formula	symmetry	functional	electronic part of the relative permittivity (ε_el)
ZnTlLi2KBr6	P21	ML-HSE06 hybrid DFT	3.1
InMoY2O6	R-3	ML-HSE06, on the structure from r2SCAN+U	4.3